formula; space group; method; resistivity–mean free path product along the best axis [×10⁻¹⁶ Ω m²]
EuOs2B2; Fddd; ML-DFT-r2SCAN; 20.2
tetragonal Sc2MgNi2; P4/mbm, No. 127; ML-DFT-r2SCAN; 11.0
monoclinic BaSr4Ga; P2_1/m, No. 11; ML-DFT-r2SCAN; 55.5
orthorhombic Cu2RhSi; Imm2, No. 44; ML-DFT-r2SCAN; 7.4
Ba2Au3Pt; Pmm2; ML-DFT-r2SCAN; 21.3
orthorhombic La2PdPt; Amm2, No. 38; ML-DFT-r2SCAN; 10.4
orthorhombic Pd5Zn4In; C222_1, No. 20; ML-DFT-r2SCAN; 9.1
Pd9Bi2Sb; P4/mmm; ML-DFT-r2SCAN; 11.1
hexagonal YOsZn; P-62m, No. 189; ML-DFT-r2SCAN; 15.1
orthorhombic Ta6Cr3Fe3C2; Imm2, No. 44; ML-DFT-r2SCAN; 33.3
monoclinic HfMg3Al8Zn3Cu5; C2, No. 5; ML-DFT-r2SCAN; 14.3
Mn5Ag4Ge; P4/mmm; ML-DFT-r2SCAN; 14.0
Sn2Bi3; Immm; ML-r2SCAN+rVV10; 8.2
tetragonal Y6CoFeGe2; I4/mmm, No. 139; ML-DFT-r2SCAN; 28.2
tetragonal CaBiMg2; P4/mmm, No. 123; ML-DFT-r2SCAN; 16.9
monoclinic Y4Bi2AsSb; P2/m, No. 10; ML-r2SCAN+rVV10; 71
tetragonal SmAg2Si2; I4/mmm, No. 139; ML-DFT-r2SCAN; 19.3
tetragonal BaFeGaP; P4/nmm, No. 129; ML-DFT-r2SCAN; 13.9
ScZr2Fe; Pnma; ML-r2SCAN+rVV10; 22.2
hexagonal Sc3CoGa3Si2; P-62m, No. 189; ML-DFT-r2SCAN; 23.1
tetragonal Zr5SnSb2; I4/mcm, No. 140; ML-DFT-r2SCAN; 17.0
YZnSb2; Cmcm; ML-DFT-r2SCAN; 14.5
tetragonal La10Zn15Ni2Ge20Pd3; I4/mmm, No. 139; ML-DFT-r2SCAN; 20.6
monoclinic Pr4Pt10In21; C2/m, No. 12; ML-DFT-r2SCAN; 12.0